Surrogate-model predictions

1. Im-3m Fe(100) on Imma NiFe2O4(100) [spinel (110)]: ML-predicted r2SCAN+rVV10 (remark: this method failed a lab check: work of separation) work of separation 1.77 J/m²
2. film of cubic YB₆(110) on orthorhombic LaRhO₃(100): ML-predicted r2SCAN+rVV10 (remark: this method failed a lab check: work of separation) work of separation 3.88 J/m²
3. film of tetragonal NbAs(001) on rhombohedral Ga₃PO₇(11-20): ML-predicted r2SCAN+rVV10 (remark: this method failed a lab check: work of separation) work of separation 3.46 J/m²
4. film of tetragonal Pt₂Si(101) on orthorhombic SiSe₂(110): ML-predicted r2SCAN+rVV10 (remark: this method failed a lab check: work of separation) work of separation 0.44 J/m²
5. film of cubic Y₂C₃(100) on cubic IrP₃(100): ML-predicted r2SCAN+rVV10 (remark: this method failed a lab check: work of separation) work of separation 2.47 J/m²
6. SrHfO₃(001) (orthorhombic perovskite type)/AgMg(110) interface: ML-predicted r2SCAN+rVV10 (remark: this method failed a lab check: a work of adhesion's change between two substrates) work of separation 1.29 J/m²
7. Ta₂B(101) (CuAl2 type)/Tl(0001) interface: ML-predicted r2SCAN+rVV10 (remark: this method has passed no lab check, and failed one on pairs that react) work of separation 2.11 J/m²
8. film of tetragonal TiSb₂(110) on tetragonal Hf₃Si₂(110): ML-predicted r2SCAN+rVV10 work of separation 3.04 J/m²
9. film of orthorhombic BaPd(010) on trigonal Ag₂F(10-10): ML-predicted r2SCAN+rVV10 work of separation 2.05 J/m²
10. B-terminated ReB₂(0001) (rhenium diboride type)/Pd(111) interface: ML-predicted r2SCAN+rVV10 (remark: this method has passed no lab check, and failed one on pairs that react) work of separation 3.48 J/m²
11. film of hexagonal TaSi₂(10-11) on rhombohedral Sr₂NI(0001): ML-predicted r2SCAN+rVV10 (remark: this method failed a lab check: work of separation) work of separation 0.23 J/m²
12. P63/mmc Ti2AlN(10-10) on Fm-3m ScAs(100): ML-predicted r2SCAN+rVV10 work of separation 1.16 J/m²
13. film of orthorhombic ScGe(010) on tetragonal Ti₅Te₄(110): ML-predicted r2SCAN+rVV10 work of separation 1.17 J/m²
14. N-terminated Ti₃AlN(111) (antiperovskite type)/Sn(100) interface: ML-predicted r2SCAN+rVV10 (remark: this method has passed no lab check, and failed one on pairs that react) work of separation 1.55 J/m²
15. film of cubic Nb₃Te(111) on cubic GaP(111)B: ML-predicted r2SCAN+rVV10 (remark: this method failed a lab check: work of separation) work of separation 3.17 J/m²
16. film of hexagonal Be(10-10) on tetragonal ZrS(001): ML-predicted r2SCAN+rVV10 work of separation 1.84 J/m²